# ML estimates for real and hypothetical materials

crystal & space group & theory & plasma frequency ω_p [eV] \\
\hline
Ga5Mo7 & P-3m1 & ML-r2SCAN meta-GGA & 3.76 \\
CuMg8Ga2 & C2/m & ML-r2SCAN meta-GGA & 5.20 \\
Ti3Zn6In2FeB & R3m & ML-r2SCAN meta-GGA & 2.45 \\
ScMgAu2Al2 & P-3m1 & ML-r2SCAN meta-GGA & 5.51 \\
Sr2Ni5Cu5 & Pmmm & ML-r2SCAN meta-GGA & 3.65 \\
Nb6Ni5Pd10Rh9 & R-3m & ML-r2SCAN meta-GGA & 2.72 \\
Sr3Sn5 & P4/mmm & ML-r2SCAN meta-GGA & 4.15 \\
HfTiTaRh & F-43m & ML-r2SCAN meta-GGA & 4.29 \\